Properties predicted by machine learning (not simulated directly):

Q: What does ML-r2SCAN+SOC give for Na8 Sb4 Sn1 in Fd-3m?
A: The α (VB spin splitting) is 0.0000 eV Å.

Q: What does ML-r2SCAN+SOC give for Cl9 Ga1 Na1 Nb3 in P-1?
A: The α (VB spin splitting) is 0.0000 eV Å.

Q: What does ML-r2SCAN+SOC give for BiAlV2S8 in P-3m1?
A: The α (VB spin splitting) is 0.0000 eV Å.

Task: estimate the ML-r2SCAN+SOC result for Ge2 H2 K2 O8 Sn1 in P-1.
Answer: α (VB spin splitting) 0.0000 eV Å

Task: estimate the ML-r2SCAN+SOC result for C21H13P3O2 in P-1.
Answer: α (VB spin splitting) 0.0000 eV Å

Task: estimate the ML-r2SCAN+SOC result for Rb2RuAsS4 in P21/m.
Answer: α (VB spin splitting) 0.0000 eV Å

Q: What does ML-r2SCAN+SOC give for Br6 Ge2 I8 Li3 Si2 V3 in C2?
A: The α (VB spin splitting) is 0.1637 eV Å.

Task: estimate the ML-r2SCAN+SOC result for Ga1 H6 Na2 Tc1 in Cm.
Answer: α (VB spin splitting) 0.1184 eV Å

Q: What does ML-r2SCAN+SOC give for Au1 Br1 F8 Fr2 in Immm?
A: The α (VB spin splitting) is 0.0000 eV Å.

Task: estimate the ML-r2SCAN+SOC result for Al1 O6 Ra2 Sb1 in Fm-3m.
Answer: α (VB spin splitting) 0.0000 eV Å

Task: estimate the ML-r2SCAN+SOC result for Ag1 O6 Ta1 Te1 in P-31c.
Answer: α (VB spin splitting) 0.0000 eV Å

Task: estimate the ML-r2SCAN+SOC result for C13H8BrOs2ClO in P-1.
Answer: α (VB spin splitting) 0.0000 eV Å